Estimated by a model fitted to DFT

Q: What does ML-predicted r2SCAN+rVV10 give for the face-centered cubic Pt(111)/cubic BP(100) interface (remark: this method failed a lab check: work of separation)?
A: The work of separation is 4.38 J/m².